Surrogate-model predictions

cubic LaNi₂ (110) on tetragonal cesium azide (110) / surrogate r2SCAN+rVV10 (remark: this method failed a lab check: work of separation) / ideal work of separation 0.43 J/m²
Pm-3m SrHg(110) on Cmcm NiB(010) / surrogate r2SCAN+rVV10 / ideal work of separation 2.07 J/m²
P63/mmc Ta2AlC(0001) on Fm-3m Ir(110) / surrogate r2SCAN+rVV10 / ideal work of separation 6.83 J/m²
Mo(110) on Si2N2O(010) (sinoite structure) / surrogate r2SCAN+rVV10 (remark: this method failed its lab check) / ideal work of separation 2.68 J/m²